These calculated values have been blurred a little, so none is exact

Calculations on a defect pair of oxygen on the nitrogen site and a nitrogen self-interstitial in wurtzite AlN (space group P6₃mc, #186) with approximate DFT-HSE06 (remark: O_N–N_i(+2) is lower with its parts further apart; the host may rearrange around O_N–N_i(+2)) yield a binding energy E_b (positive if bound) for (O(N)–Nᵢ) (q = +2) from O(N) (q = +1) + Nᵢ (q = +1) of -1.59 eV. With approximate DFT-HSE06, we obtain for a defect pair of a substitutional bismuth impurity and the nitrogen interstitial in Si-I a binding energy E_b (positive if bound) for Fermi energy at mid-gap of 0.8 eV. Calculations on a defect pair of an oxygen self-interstitial and an oxygen self-interstitial in orthorhombic HfO₂ (space group Pca2₁, #29) with approximate DFT-HSE06 yield a charge-state transition level (0/2-) referenced to the VBM of 1.94 eV. With approximate DFT-HSE06, we obtain for a defect pair of the silicon vacancy and the hydrogen interstitial in β-Si₃N₄ (remark: the host may rearrange around v_Si–H_i(-1)) a charge-state transition level (-/3-) referenced to the VBM of 2.41 eV. With approximate DFT-HSE06, we obtain for vacancy-assisted diffusion of substitutional carbon on oxygen sites in monoclinic ZrO₂ (space group P2₁/c, #14) (monoclinic, q=0) a migration energy (E_m) parallel to [0 1 0] of 2.95 eV. Calculations on a defect pair of lanthanum on the hafnium site and phosphorus on the silicon site in hafnon (HfSiO₄) with approximate DFT-HSE06 yield a binding energy E_b (positive if bound) for Fermi energy at the valence band edge of -0.42 eV. With approximate DFT-HSE06, we obtain for a defect pair of boron on the silicon site and the hydrogen interstitial in 4H-SiC (remark: at or just beyond a band edge in HSE06) a charge-state transition level (-/2-) referenced to the VBM of 3.51 eV. With approximate DFT-HSE06, we obtain for a defect pair of tin on the indium site and the indium vacancy in monoclinic InGaZnO₄ (space group P2/m, #10) (alloy in an ordered configuration) (remark: Sn_In–v_In(+2) can rearrange into a lower defect; the host may rearrange around Sn_In–v_In(+2); a lower state of Sn_In–v_In(+2) may be missing; the host may rearrange around Sn_In–v_In(+1)) a charge-state transition level (2+/+) referenced to the VBM of 0.31 eV.